tetragonal Ca$_2$Ti$_2$Al$_2$IrPd$_3$ (No. 123) by ML-r2SCAN -> SOC-corrected cohesive energy 4.64 eV per atom